Surrogate-model predictions

Within surrogate r²SCAN+rVV10, TiAl (110) [P4/mmm] grown on PtGe (001) [Pnma] is found to have a work of separation of 3.02 J/m². Within surrogate r²SCAN+rVV10, Cr (110) [Im-3m] grown on Ca₂PI (0001) [R-3m] (remark: this method failed a lab check: work of separation) is found to have a work of separation of 0.54 J/m². Within surrogate r²SCAN+rVV10, R-3m Sb(0001) on R-3m Th3N4(0001) (remark: this method failed a lab check: work of separation) is found to have a work of separation of 0.5 J/m². Within surrogate r²SCAN+rVV10, Ta₅N₆ (0001) [P6₃/mcm] grown on PtSn₂ (111) [Fm-3m] is found to have a work of separation of 2.06 J/m².